Rough figures, taken from calculations and perturbed at random

With approximate HSE06, we obtain for the C(O)–Zr(Al) pair in α-Al2O3 [R-3c] a (0/−1) charge transition level below the CBM of 4.01 eV.
Calculations on the F(O)–N(O) pair in baddeleyite-type HfO2 with approximate HSE06 yield a (0/−1) charge transition level below the CBM of -0.4 eV.
With approximate HSE06, we obtain for the Si(Sb)–V(Sb) pair in zinc-blende GaSb (remark: Si_Sb–v_Sb can rearrange into a lower defect; v_Sb can rearrange into a lower defect) an E_bind (E_F at the VBM, positive means attraction) of 0.05 eV.
Calculations on O migration by the interstitial mechanism in TaC [Fm-3m] (rock-salt) with approximate r2SCAN yield an E_mig for 3D diffusion of 1 eV.
Calculations on diffusion of Au-site Si via Au vacancies in fcc Au [Fm-3m] with approximate r2SCAN yield an E_mig for 3D diffusion of 0.02 eV.
Calculations on the O(N)–Si(N) pair in beta-Si3N4 with approximate HSE06 (remark: some electrons of O_N–Si_N(-4) may be the host's own; O_N–Si_N(-4) may not be converged) yield a (−2/−4) charge transition level above the VBM of 5.07 eV.
With approximate HSE06, we obtain for the Al(Zr)–Ta(Zr) pair in baddeleyite (ZrO2) (remark: at or just beyond a band edge in HSE06) a (−1/−2) charge transition level above the VBM of 5.11 eV.
With approximate HSE06, we obtain for B on Si's site next to interstitial Na in diamond cubic Si [Fd-3m] an E_bind ((B(Si)–Na(i))⁰ formed from B(Si)⁻¹ + Na(i)⁺¹, positive means attraction) of 0.34 eV.
With approximate r2SCAN, we obtain for diffusion of interstitial Hf in bixbyite Y2O3 [Ia-3] (charge state +4) (remark: r2SCAN's barrier changed by -0.49 eV from the smaller supercell to the larger, so it may not be converged in the cell's size; In r2SCAN a form with the displaced host atom further from the guest, or the host further rearranged, lies up to 0.4 eV below the lowest compact form) an E_mig for 3D diffusion of 1.83 eV.
With approximate HSE06, we obtain for the Si(Sc)–Zr(Sc) pair in cubic Sc2O3 an E_bind ((Si(Sc)–Zr(Sc))⁺² formed from Si(Sc)⁺¹ + Zr(Sc)⁺¹, positive means attraction) of 0.11 eV.
With approximate r2SCAN, we obtain for diffusion of In-site Si via In vacancies in bixbyite In2O3 [Ia-3] (charge state -2) an E_mig for 3D diffusion of 2.12 eV.
Calculations on the Be(Ga)–Li(Ga) pair in alpha-GaN with approximate HSE06 yield a (−2/−3) charge transition level above the VBM of 2.03 eV.